Surrogate-model predictions.

With ML-r2SCAN+D3, we obtain for amorphous Si22Te78 (remark: a learned potential made the glass) a formation energy E_f of 0.05 eV per atom.